Surrogate-model predictions

crystal; method; remark; result
PbSe(100) with a Bi₂Te₂S(0001) overlayer; estimated r²SCAN+rVV10; -; work of interfacial separation 0.32 J/m²
CuInSe₂(101) with a Ta(110) overlayer; estimated r²SCAN+rVV10; this method failed a lab check: work of separation; work of interfacial separation 2.67 J/m²
MgS(100) with a La₂Zr₂O₇(110) overlayer; estimated r²SCAN+rVV10; -; work of interfacial separation 0.87 J/m²
cubic La₂O₃(110) with a RuAl(110) overlayer; estimated r²SCAN+rVV10; this method failed a lab check: work of separation; work of interfacial separation 1.33 J/m²
CdF₂(111) with a Pd(111) overlayer; estimated r²SCAN+rVV10; this method failed a lab check: a work of adhesion's change between two substrates; work of separation (WoS) 0.89 J/m²
P6/mmm LaCu2(10-10) on R-3m Sb(01-15); estimated r²SCAN+rVV10; -; work of interfacial separation 1.88 J/m²
ZnGa₂O₄(110) with a TiAl(110) overlayer; estimated r²SCAN+rVV10; this method failed a lab check: work of separation; work of interfacial separation 1.93 J/m²
LaPb₃(110) with a Sn(110) overlayer; estimated r²SCAN+rVV10; -; work of interfacial separation 1.3 J/m²
TlAgTe(100) with a rhombohedral Ga₂O₃(011̄2) overlayer; estimated r²SCAN+rVV10; -; work of interfacial separation 0.6 J/m²
SnS₂(0001) with a MoB(001) overlayer; estimated r²SCAN+rVV10; this method failed a lab check: work of separation; work of interfacial separation 1.61 J/m²
PbS(110) with a ZrOS(110) overlayer; estimated r²SCAN+rVV10; -; work of interfacial separation 1.03 J/m²
ErSb(100) with an AuSn(101̄1) overlayer; estimated r²SCAN+rVV10; -; work of interfacial separation 1.3 J/m²